Estimated by a model fitted to DFT

* Pb(111) on top of rock salt-type TiN(001): surrogate r²SCAN+rVV10 (remark: this method has passed no lab check, and failed one on pairs that react) work of separation 0.89 J/m²
* HgF2(110)/CuGaSe2(110) stack: surrogate r²SCAN+rVV10 work of separation 1.46 J/m²
* ThTe(100)/ScGe2(010) stack: surrogate r²SCAN+rVV10 work of separation 4.04 J/m²
* Ce(111) on Ti-ended TiB2(0001) (aluminium diboride structure): surrogate r²SCAN+rVV10 (remark: this method has passed no lab check, and failed one on pairs that react) work of separation 3.12 J/m²
* Fd-3m LiGa(110) on P4/nmm LaOF(001): surrogate r²SCAN+rVV10 (remark: this method failed a lab check: work of separation) work of separation 0.93 J/m²
* AgCd2GaS4(100)/CaIr2P2(10-10) stack: surrogate r²SCAN+rVV10 work of separation 1.34 J/m²
* CuAu(101) on HfO2(001) (baddeleyite structure): surrogate r²SCAN+rVV10 (remark: this method failed a lab check: a work of adhesion's change between two substrates) work of separation 1.05 J/m²
* P63/mcm Sc5Si3(0001) on R-3m As(0001): surrogate r²SCAN+rVV10 work of separation 2.17 J/m²
* TiAl(101) on top of delafossite-type PtCoO2(11−20): surrogate r²SCAN+rVV10 (remark: this method has passed no lab check, and failed one on pairs that react) work of separation 4.02 J/m²
* NiSi(111)/MgB2(10-10) stack: surrogate r²SCAN+rVV10 work of separation 3.69 J/m²
* YPd3(111)/SiGe(110) stack: surrogate r²SCAN+rVV10 (remark: this method failed a lab check: work of separation) work of separation 2.68 J/m²
* AuBr(001)/tetragonal BaTiO3(110) stack: surrogate r²SCAN+rVV10 work of separation 0.28 J/m²
* hexagonal Co(10-10)/Ti5Si3(10-11) stack: surrogate r²SCAN+rVV10 work of separation 4.45 J/m²
* CsPbCl3(100)/ZnGa2O4(100) stack: surrogate r²SCAN+rVV10 work of separation 1.12 J/m²
* FeCo(110)/BiO2(100) stack: surrogate r²SCAN+rVV10 (remark: this method failed a lab check: work of separation) work of separation 1.44 J/m²
* MoGe2(100)/Mo3Si(100) stack: surrogate r²SCAN+rVV10 work of separation 3.74 J/m²
* Ca(100)/Ti5Al2C3(0001) stack: surrogate r²SCAN+rVV10 work of separation 1.94 J/m²
* hexagonal NbN(10-12)/LaTe(100) stack: surrogate r²SCAN+rVV10 work of separation 2.42 J/m²
* Ce(001) on top of rock salt-type BaO(110): surrogate r²SCAN+rVV10 (remark: this method failed a lab check: a work of adhesion's change between two substrates) work of separation 1.6 J/m²
* K(110) on top of rhombohedral trifluoride-type AlF3(11−20): surrogate r²SCAN+rVV10 (remark: this method failed a lab check: a work of adhesion's change between two substrates) work of separation 0.58 J/m²
* Sb2Te(0001)/hexagonal CdSe(0001)A stack: surrogate r²SCAN+rVV10 (remark: this method failed a lab check: work of separation) work of separation 0.32 J/m²
* MoSi2(110)/CeO2(111) stack: surrogate r²SCAN+rVV10 (remark: this method failed a lab check: work of separation) work of separation 1.62 J/m²
* Fm-3m PbSe(100) on R3m Ga3PO7(11-20): surrogate r²SCAN+rVV10 work of separation 1.58 J/m²
* HfB2(11-20)/ZnP2(001) stack: surrogate r²SCAN+rVV10 (remark: this method failed a lab check: work of separation) work of separation 1.97 J/m²
* V2GaC(10-10)/In(101) stack: surrogate r²SCAN+rVV10 work of separation 1.48 J/m²
* TiN(001) on TeO2(101) (paratellurite structure): surrogate r²SCAN+rVV10 (remark: this method failed a lab check: a work of adhesion's change between two substrates) work of separation 0.82 J/m²
* P-421m BaS3(101) on P63/mmc YSF(0001): surrogate r²SCAN+rVV10 work of separation 0.81 J/m²
* SrPd2(111)/AgCl(100) stack: surrogate r²SCAN+rVV10 (remark: this method failed a lab check: work of separation) work of separation 1.48 J/m²
* P213 PtAl(110) on P41212 TeO2(110): surrogate r²SCAN+rVV10 (remark: this method failed a lab check: work of separation) work of separation 1.48 J/m²
* Pb(100)/PtSe2(0001) stack: surrogate r²SCAN+rVV10 work of separation 0.58 J/m²
* Pd2Si(11-21)/Cu3Sn(100) stack: surrogate r²SCAN+rVV10 work of separation 2.55 J/m²
* V3Si(100)/ZrTe(11-20) stack: surrogate r²SCAN+rVV10 work of separation 2.38 J/m²